About these data: all values are estimated by a machine-learned model of the named method and are neither calculated nor measured. Some random noise has been added.

Note on the RhSn2 (relaxed from COD 1523795)/Si(001) heterointerface hosting substitutional P on the Si site (remark: an idealized interface): best-site segregation energy with ML-estimated r2SCAN is -0.7 eV.
The interfacial segregation energy for the PdGa5/Si(001) heterointerface hosting the As_Si substitutional defect (remark: an idealized interface), according to ML-estimated r2SCAN, is -0.44 eV.
The relaxed separation work (lower of the values for leaving the impurity on the film or on the substrate) obtained with ML-estimated r2SCAN for the Sn(100)/Ta-ended TaB2(0001) (aluminium diboride structure) interface after the addition of 13.1 C atoms per square nanometre (remark: not checked against measurements) is about 0.7 J/m².
As for Ru occupying one Si site paired with the Bi-on-Si substitution at nearest-neighbour distance in SiGe, ordered as zinc blende (the real alloy is random), the neutral-pair binding energy (positive when the pair is more stable than its separate neutral parts) with ML-estimated HSE06 comes out at 1.1 eV.
When the nearest-neighbour pair of Sn at a site normally held by Ge and O at a site normally held by Si in SiGe (F-43m) (remark: all defects neutral) is treated with ML-estimated HSE06, the pairwise binding energy is 1.1 eV.
The ML-estimated HSE06 data give the total vacancy-dopant binding energy for a single Sn3TeV defect in germanium (remark: all defects neutral) as about 3.78 eV.
Q: What is the ML-estimated r2SCAN work of separation (relaxed, with the impurity staying on whichever surface gives the lower energy) for the Au(001)/Hf-ended SrHfO3(101) (orthorhombic perovskite structure) interface after the addition of 1.1e15 atoms/cm² of F (remark: not checked against measurements)? A: 1.7 J/m2.
Q: What is the ML-estimated r2SCAN relaxed adhesion energy (work per area to split the interface, minimized over which surface keeps the impurity) for FeSi-type CoSi(110) coated with Au(111), with S at 0.45 monolayer coverage at the boundary (remark: not checked against measurements)? A: 0.46 J/m2.
